Estimates, from a fitted model

Columns: ML-estimated band-gap energy [electronvolts]; ML-estimated thermal conductivity [W/(cm K)]; ML-estimated formation enthalpy [eV/atom]; ML-estimated volume per atom [Å³]
BaGa2S0.24Se3.76 | 3.01 0.0114 -1.3 28.3
Nb2 S6 Sn1 | 0.99 0.0211 -0.9 21.1
Gd3WO7 | 2.61 0.0151 -3.3 13.43
Hg1 Na2 S4 Si1 | 2.80 0.0079 -0.9 23.3
Ge0.19Sn0.81O2 [P42/mnm] | 3.80 0.385 -2.0 11.30
Li0.3Na0.7YbF4 | 5.59 0.0254 -3.9 12.40
Ca1 Cr1 Lu1 O4 | 3.16 0.0293 -3.2 11.67
Ba1 O9 P2 Pb1 Te1 | 4.04 0.0125 -2.3 14.70
Ga1 Hg1 La3 S7 | 2.68 0.0080 -1.8 23.9
F1 Pb1 S3 [P21/c] | 2.17 0.0077 -0.69 21.8
CsIn0.1W1.9O6 | 3.15 0.0186 -2.3 15.84
PtSe1.5S0.5 | 0.84 0.068 -0.37 19.78
Dy1 Na5 O16 S4 [I41/a] | 6.92 0.0137 -2.1 13.00
Gd3Si2O0.04S7.96Br | 3.08 0.0100 -1.7 22.4
Bi2 S4 Zn1 | 1.37 0.0090 -0.50 24.5
Zn0.93Cd0.07Te | 2.21 0.056 -0.59 28.4
Cs3.2Rb0.8I2CuBr12 | 1.49 0.00382 -1.1 37.1
F2 S3 Sr2 Ti1 | 1.60 0.0159 -2.8 19.42
In0.78Ga0.22As0.556Sb0.444 | 0.28 0.0436 -0.22 29.3
InSb0.14P0.86 [F-43m] | 1.01 0.116 -0.31 26.5
Br2 H1 La1 | 5.19 0.0275 -1.9 25.7
BaGaSe2 | 2.29 0.0138 -1.6 29.3
Bi2Te2.8Se0.2 | 0.20 0.0111 -0.17 33.4
H3SClO4 | 7.47 0.0139 -1.1 12.45